Q: What does ML-r2SCAN give for LaRh3Zn2 intermetallic in No. 191?
A: The Drude plasma energy ħΩ_p is 4.32 eV.

Task: estimate the ML-r2SCAN+rVV10 result for Ni2SnP in Pnma.
Answer: Drude plasma energy ħΩ_p 4.24 eV